ML-r²SCAN gives LuPdGa in Pnma a DOS at E_F of 0.469 per eV per atom.

ML-r²SCAN predicts that Rh₂In₅ in C2/c, #15 has a DOS at E_F of 0.279 per eV per atom.

ML-r²SCAN predicts that O₃Zn₂In₄ in C2/m, #12 has a DOS at E_F of 0.142 per eV per atom.

ML-r²SCAN gives YMgPd6 in P4/mmm a DOS at E_F of 0.81 per eV per atom.